Estimated by a model fitted to DFT

InGaZnO4 [P2/m], substitutional beryllium on the indium sublattice beside an Al_Zn substitution, an ordered alloy / surrogate HSE06 / binding energy (positive if they attract) (between neutral defects): 2.6 eV
zinc-blende ZnS, Ge on Zn's site next to Lu on Zn's site / ML-HSE06 / binding energy evaluated at the valence band's top: -0.68 eV
baddeleyite (ZrO2), Ga_Zr-O_i complex / estimated HSE06 / neutral complex dissociation energy: 1.12 eV
θ-Al2O3, nearest-neighbour pair of F on the O sublattice and a single C atom replacing O / ML-predicted HSE06 / binding energy of the complex formed via C_O(-2) + F_O(+1) → C_O–F_O(-1): 2.02 eV
wurtzite ZnO, substitutional Li on the Zn site and an extra Mn atom between lattice sites side by side / surrogate HSE06 / binding energy (positive if they attract) (Li_Zn(-1) + Mn_i(+3) → Li_Zn–Mn_i(+2)): 2.5 eV
zinc-blende ZnSe [F-43m], Si_Zn-Te_Se pair / ML-HSE06 / E_B (neutral): 0.45 eV
rutile SnO2, Cl interstitial next to Ga at a site normally held by Sn / estimated HSE06 / binding energy for E_F pinned at the valence band's top: 0.62 eV
germanium, magnesium on the germanium site paired with phosphorus on the germanium site / ML-estimated HSE06 / complex binding energy with E_F at the conduction band's bottom: 1.09 eV